Rough figures, taken from calculations and perturbed at random

HfO2 (Pca2_1), F_{O}–N_{O} complex; approximate HSE06; E(2+/+) - E_VBM: 1.38 eV